{"compound": "hexagonal Ag2 Hf1 O3", "space_group": "P6₃cm", "method": "ML-r2SCAN", "ΔEf [eV/atom]": -1.90}
{"compound": "amorphous Sn₀.₄₅Zn₀.₂₃Al₀.₂₁In₀.₁₁Ox", "method": "ML-r2SCAN", "remark": "a learned potential made the glass", "total dielectric constant (electronic + ionic)": 13.6}
{"compound": "tetragonal Ca1 Sn2 Zn2", "space_group": "I4/mmm", "system": "one tin and one zinc atom with their lattice sites swapped, charge: 0", "method": "ML-r2SCAN", "close anti-site pair energy [eV]": 0.69}
{"compound": "rhombohedral F6 Re1 Zn1", "space_group": "R-3", "method": "ML-r2SCAN", "CBM effective mass [m₀]": 11.5}
{"compound": "bilayer TaO₂", "method": "ML-r2SCAN+rVV10", "remark": "this method failed a lab check", "reversible work of separation per unit interface area [J m-2]": 0.426}
{"compound": "PbLa2S4", "space_group": "I-42d", "system": "(100) surface", "method": "ML-r2SCAN", "ionisation energy [eV]": 5.01}
{"compound": "tetragonal Al1 As3 Zn3", "space_group": "P4/nmm", "system": "neutral vacant aluminum site (Va_Al), Al-rich", "method": "ML-r2SCAN", "formation energy E_f [eV]": 1.21}
{"compound": "orthorhombic Al3 As4 Tl1", "space_group": "Pmn2₁", "method": "ML-r2SCAN+rVV10, averaged at 300 K", "mean hole effective mass mh* [m₀]": 0.53}
{"compound": "amorphous Si₀.₄₄B₀.₃₆Ca₀.₂Ox", "method": "ML-r2SCAN", "remark": "a learned potential made the glass", "total dielectric constant (electronic + ionic)": 5.65}
{"compound": "monoclinic Cd2 Cs2 K2 Te5", "space_group": "C2/c", "method": "ML-r2SCAN+rVV10", "hole mass [m₀]": 1.34}
{"compound": "Fm-3m CaF2(110) on I41/amd HfSiO4(101)", "method": "ML-r2SCAN+rVV10", "remark": "this method failed a lab check", "work of separation (WoS) [J m-2]": 1.63}
{"compound": "monoclinic Cl1 O3 Ti1 Yb1", "space_group": "C2/m", "method": "ML-r2SCAN", "electronic contribution to the dielectric constant": 4.64}
{"compound": "amorphous Sc74Si21Ta5 oxide", "method": "ML-r2SCAN+rVV10", "remark": "a learned potential made the glass", "mass density [g cm⁻³]": 3.82}
{"compound": "monoclinic Mo2 Na2 O7", "space_group": "C2/m", "system": "(100) surface plane", "method": "ML-r2SCAN", "ionisation energy [eV]": 7.15}
{"compound": "monoclinic Ge1 Na1 Rb1 S3", "space_group": "Cm", "method": "ML-r2SCAN+rVV10", "CBM effective mass [m₀]": 0.86}
{"compound": "triclinic Fe2 Ni1 O14 P4", "space_group": "P1", "method": "ML-r2SCAN+U", "bulk modulus B [GPa]": 100}